Surrogate-model predictions

At the surrogate r²SCAN+rVV10 level, a TbHg(100)/tetragonal YSi₂(103) junction shows a work of interfacial separation of 2.44 J/m^2.